Q: What does ML-r²SCAN give for a dilute Sb solute in elemental rhodium?
A: The heat of solution from its element is -0.50 eV.

Task: estimate the ML-r²SCAN result for a neutral missing Ba atom in cubic KBaInWO6 [F-43m, cubic] (barium chemical potential at its upper limit).
Answer: formation energy 10.16 eV

Task: estimate the ML-HSE result for interstitial H in MgBe2Se3 [Imm2] (remark: further charges may be stable).
Answer: transition level above valence band (0/-1) 1.63 eV

Q: What does ML-r²SCAN give for amorphous In48Ga30Ge22 oxide (remark: a learned potential made the glass)?
A: The static dielectric constant is 13.0.

Task: estimate the ML-HSE result for ScTaO4 [I41md].
Answer: electronic permittivity 4.42

Q: What does ML-r²SCAN give for hexagonal Ca2MgO3 [P63/mmc, hexagonal]?
A: The electron effective mass is 0.65 m_e.

Task: estimate the ML-HSE result for orthorhombic CsZn2AsH2 [Cmcm, orthorhombic].
Answer: predicted band gap 2.58 eV

Q: What does ML-r2SCAN+rVV10 give for monoclinic Rb2PbSnCl6 [P21/c, monoclinic]?
A: The hole mass is 0.316 m_e.